These calculated values have been blurred a little, so none is exact.

We report the approximate HSE06 impurity energy difference (In0.25Ga0.75As bulk minus GaAs bulk) for Be substituting for Ga or In at the In0.25Ga0.75As/GaAs(001) interface (2D concentration of 1.56×10¹⁴ atoms per cm²) as about -0.08 eV.
In approximate HSE06, the impurity energy difference (In0.25Ga0.75N bulk minus GaN bulk) associated with the In0.25Ga0.75N/GaN(0001) heterojunction with an interfacial P_N defect (2D concentration of 2.85×10¹⁴ atoms per cm²) is -0.29 eV.
For the impurity energy in bulk germanium relative to bulk silicon of indium occupying Ge or Si lattice sites at the interface of germanium on (110)-oriented silicon (2D concentration of 1.59×10¹⁴ atoms per cm²), approximate HSE06 yields about -0.5 eV.
[approximate HSE06] The ΔE for impurity transfer (bulk Si → bulk Si0.75Ge0.25) for Si0.75Ge0.25 on (110) Si with C substitution for either Ge or Si at the interface (2D concentration of 1.19×10¹⁴ atoms per cm²) (remark: the alloy is an ordered stand-in) is about -0.13 eV.
The approximate r2SCAN dopant energy in bulk Ge relative to bulk Si0.25Ge0.75 for Ga_Ge or Ga_Si at the Ge/Si0.25Ge0.75(001) heterointerface (2D concentration of 1.59×10¹⁴ atoms per cm²) (remark: the alloy is an ordered stand-in) is -0.2 eV.
Modelling Mg in place of Ga or In at the interface of In0.25Ga0.75N on GaN(0001) (2.85×10¹⁴ per cm²) with approximate r2SCAN, one finds that the impurity energy difference (In0.25Ga0.75N bulk minus GaN bulk) is about -0.05 eV.
Note on O (interstitial) at the boundary between the GaAs layer and the underlying Ge(110) (2D concentration of 1.46×10¹⁴ atoms per cm²): ΔE for impurity transfer (bulk Ge → bulk GaAs) with approximate r2SCAN is about 0.7 eV.
In approximate HSE06, the impurity energy difference (In0.25Ga0.75As bulk minus GaAs bulk) associated with Be substituting for Ga or In at the In0.25Ga0.75As/GaAs(001) interface (2D concentration of 1.56×10¹⁴ atoms per cm²) is -0.07 eV.
Modelling Bi substituting for As or P at the In0.5Ga0.5P/GaAs(001) interface (2D concentration of 1.56×10¹⁴ atoms per cm²) with approximate HSE06, one finds that the impurity energy difference (In0.5Ga0.5P bulk minus GaAs bulk) is about 0.06 eV.
At the approximate r2SCAN level, the impurity energy difference (Al0.5Ga0.5As bulk minus GaAs bulk) for interstitial H at the Al0.5Ga0.5As/GaAs(001) interface (2D concentration of 1.56×10¹⁴ atoms per cm²) is -0.2 eV.
